Surrogate-model predictions

With surrogate r2SCAN+rVV10, we obtain for BaNbO₃(111) (Pm-3m) grown on Ge(110) (Fd-3m) (remark: this method failed a lab check: work of separation) an interfacial work of separation of 2.66 J/m^2.
With surrogate r2SCAN+rVV10, we obtain for Cu(111) on LiCl(110) (rock salt structure) (remark: this method failed a lab check: a work of adhesion's change between two substrates) an interfacial work of separation of 0.53 J/m^2.
Calculations on Pd(111) on Cu2O(111) (cuprite structure) with surrogate r2SCAN+rVV10 (remark: this method failed a lab check: a work of adhesion's change between two substrates) yield an interfacial work of separation of 2.2 J/m^2.
With surrogate r2SCAN+rVV10, we obtain for TaSb₂(10-1) (C2/m) grown on Mo₂GaC(0001) (P6₃/mmc) an interfacial work of separation of 2.67 J/m^2.